1. TiCs2Te2Se (C222, orthorhombic): ML-r²SCAN+rVV10 Young's modulus 18.3 GPa
2. Pd3B7O13Br (R3, rhombohedral): ML-r²SCAN Young's modulus 217 GPa
3. Si15Pt5Cu7Al (P-3m1, trigonal): ML-r²SCAN Young's modulus 136 GPa
4. Ta2CuS4 (Pmn21, orthorhombic): ML-r²SCAN Young's modulus 122 GPa
5. PbNb2TiS5 (P312, trigonal): ML-r²SCAN+D4 Young's modulus 99 GPa
6. Na3Cr3Sb6Au11 (R-3m, rhombohedral): ML-r²SCAN+rVV10 Young's modulus 54 GPa
7. CsNaO (I4/mmm): ML-r²SCAN Young's modulus 32.6 GPa
8. Cs5Pt2O12 (C2/m): ML-r²SCAN+rVV10 Young's modulus 31.3 GPa
9. SnLaGeTe4 (P21/m, monoclinic): ML-r²SCAN+rVV10 Young's modulus 38.9 GPa
10. Sr5Mg (P4/mmm): ML-r²SCAN Young's modulus 18.9 GPa
11. CdPb2S3 (C2/m, monoclinic): ML-r²SCAN+rVV10 Young's modulus 75 GPa
12. NaSi3As2P (Pbam, orthorhombic): ML-r²SCAN Young's modulus 43.0 GPa